TaB(010) [Cmcm]/Bi2MgO6(101) [P42/mnm] interface by ML-r2SCAN+rVV10 with HSE06 band edges (remark: this method failed a lab check) → Schottky barrier Φn -1.0 eV
YP(100) [Fm-3m]/KO(110) [Cmce] interface, coincidence cell 4 by ML-r2SCAN+rVV10 with HSE06 band edges (remark: this method failed a lab check) → Schottky barrier Φn 1.8 eV
TbHg(110) [Pm-3m]/IrF3(01-12) [R-3c] interface, coincidence cell 2 by ML-r2SCAN+rVV10 with HSE06 band edges (remark: this method failed a lab check; 4f levels left out) → Schottky barrier Φn 2.2 eV
Au(100) [Fm-3m]/AlF3(01-12) [R-3c] interface by ML-r2SCAN+rVV10 with HSE06 band edges (remark: this method failed a lab check) → Schottky barrier Φn 2.0 eV